Surrogate-model predictions

cubic TaN(100)/tetragonal CuMnAs(100); ML-predicted r²SCAN+rVV10; ideal work of separation (W_sep) 2 J/m2
orthorhombic HfGe2(010)/cubic Na(100); ML-predicted r²SCAN+rVV10; ideal work of separation (W_sep) 1.2 J/m2
monoclinic Ga4GeO8(001)/orthorhombic PdF4(110); ML-predicted r²SCAN+rVV10; ideal work of separation (W_sep) 0.9 J/m2
cubic Mg2Sn(110)/orthorhombic LaYO3(001); ML-predicted r²SCAN+rVV10; ideal work of separation (W_sep) 1.4 J/m2
cubic PtP2(100)/tetragonal Zr3GeO8(001); ML-predicted r²SCAN+rVV10; ideal work of separation (W_sep) 1.2 J/m2
orthorhombic TaNi3(001)/hexagonal AgAlO2(11-20); ML-predicted r²SCAN+rVV10 (remark: this method failed a lab check: work of separation); ideal work of separation (W_sep) 1.8 J/m2
C2/m Ni3Sn4(100) on I41/a SrMoO4(001); ML-predicted r²SCAN+rVV10 (remark: this method failed a lab check: work of separation); ideal work of separation (W_sep) 0.8 J/m2
W(100) [Im-3m]/orthorhombic ZrSi(010); ML-predicted r²SCAN+rVV10; ideal work of separation (W_sep) 4.7 J/m2
orthorhombic MoO3(100)/orthorhombic Zn2SnO4(001) [spinel (100)]; ML-predicted r²SCAN+rVV10; ideal work of separation (W_sep) 0.6 J/m2
cubic YPt2(111)/hexagonal BeO(0001)B; ML-predicted r²SCAN+rVV10 (remark: this method failed a lab check: work of separation); ideal work of separation (W_sep) 2.9 J/m2
orthorhombic Nb2C(100)/cubic Ir(100); ML-predicted r²SCAN+rVV10; ideal work of separation (W_sep) 4.8 J/m2
P-3m1 MgBr2(0001) on P63/mmc TlInS2(0001); ML-predicted r²SCAN+rVV10; ideal work of separation (W_sep) 0.2 J/m2